compound, space group, system, method, result
RbNiUS3, Cmcm, -, ML-HSE06, "estimated smallest direct band-gap energy E_g,dir 1.33 eV"
NiNb2O6, Pbcn, at 300 K, ML-r²SCAN+U, frequency at which the normalised accumulated lattice thermal conductivity reaches 90% 203 cm-1
RbLa2LiSe3S, Cmcm, -, ML-r²SCAN+rVV10 shifted to the HSE06 gap, η_max of an ideal 0.5 μm thick solar cell (direct transitions only) 3.6 %
ordered Cd0.25Zn0.75S, P-43m, -, ML-r²SCAN+rVV10, estimated minimum vertical band gap in the presence of SOC 2.21 eV